Within ML-r2SCAN with hybrid band edges, gallium nitride with an a-Y0.6Al0.4O1.5 overlayer (remark: a learned potential made the glass; this method failed a lab check) is found to have an electron tunneling barrier of 1.8 eV.
Within ML-RPBE, the (011) surface of As2C (Pnma) is found to have a DFT-RPBE adsorption energy E_ads of S of 0.4 eV.
Within ML-r2SCAN+rVV10 with HSE06 band edges, cubic sodium chloride (100) with a cubic tantalum (110) overlayer (remark: this method failed a lab check) is found to have a Schottky barrier to the conduction band of 1.7 eV.
Au2 Ca1 In6 Mg5 Pd3 (Pm, No. 6) was studied in ML-DFT-r2SCAN, where its bulk elastic modulus equals 72 GPa.